Estimates, from a fitted model

"intermetallic MnSn","ML-estimated C11","120 gigapascals"